ML-r2SCAN predicts that LiCoS₂ [No. 194] (absolute temperature 300 K) has a tunnelling percent of conductivity of 1.7.